# Properties predicted by machine learning for possibly hypothetical materials (not first-principles results)

According to ML-r²SCAN, the (201) surface of tetragonal MgO (P4<sub>2</sub>/mmc) (from the bulk band edges) has an EA of 1.59 eV.

At the ML-r²SCAN level, the (114) surface of tetragonal Sc<sub>2</sub>MoO<sub>6</sub> (I4<sub>1</sub>/acd) (from the bulk band edges) shows an EA of 4.66 eV.